Approximate values: calculated results with some random noise added.

For the transition level above valence band (+1/0) for substitutional platinum complexed with substitutional tin (Pt_{Si}–Sn_{Si}) in silicon, the approximate DFT (r2SCAN) value is 0.40 eV.
Applied to B on Si's site next to Ga on Si's site in diamond cubic Si (Fd-3m), approximate DFT (r2SCAN) gives the transition level above valence band (0/-1) as -0.03 eV.
Based on approximate PBE0, the transition level above valence band (-2/-3) for a calcium-site vacancy complexed with a native fluorine interstitial (V_{Ca}–F_{i}) in alpha-calcium fluoride (remark: v_Ca–F_i(-3) may not be converged) is estimated at about 3.92 eV.
For C on O's site next to Nb on Zr's site in monoclinic ZrO2 (P21/c) (remark: C_O–Nb_Zr(+7) may not be converged; the host may rearrange around C_O–Nb_Zr(+5); C_O–Nb_Zr(+5) may not be converged), the transition level above valence band (+7/+5) at the approximate hybrid DFT (HSE06) level of theory is about 2.02 eV.
The entry for a substitutional nitrogen impurity at the oxygen site complexed with a substitutional nitrogen impurity at the oxygen site (N_{O}–N_{O}) in zinc oxide records the approximate DFT (r2SCAN) transition level above valence band (+2/-1) as 1.11 eV.
[approximate DFT (r2SCAN)] The transition level above valence band (0/-1) for La on Zr's site next to Ta on Zr's site in monoclinic ZrO2 (P21/c) is 4.30 eV.
In this work, the transition level above valence band (+1/0) for a substitutional germanium impurity at the aluminum site complexed with an aluminum-site vacancy (Ge_{Al}–V_{Al}) in alpha-alumina (remark: Ge_Al–v_Al can rearrange into a lower defect) at the approximate DFT (r2SCAN) level is 0.6 eV.
In the case of a substitutional zirconium impurity at the aluminum site complexed with a substitutional zirconium impurity at the aluminum site (Zr_{Al}–Zr_{Al}) in aluminum nitride, the transition level above valence band (+2/+1) from approximate PBE0 is about 3.70 eV.
What does approximate DFT (r2SCAN) give for the transition level above valence band (-2/-3) of a substitutional beryllium impurity at the gallium site complexed with a gallium-on-arsenic antisite defect (Be_{Ga}–Ga_{As}) in gallium arsenide (remark: at or just beyond a band edge in HSE06)? about 1.48 eV.
As for a substitutional silicon impurity at the hafnium site complexed with a substitutional tantalum impurity at the hafnium site (Si_{Hf}–Ta_{Hf}) in ferroelectric orthorhombic hafnium oxide, the transition level above valence band (-1/-2) with approximate PBE0 comes out at 5.54 eV.
For a substitutional zirconium impurity at the aluminum site complexed with a substitutional zirconium impurity at the aluminum site (Zr_{Al}–Zr_{Al}) in alpha-alumina, approximate hybrid DFT (HSE06) gives the transition level above valence band (+1/0) as about 5.56 eV.
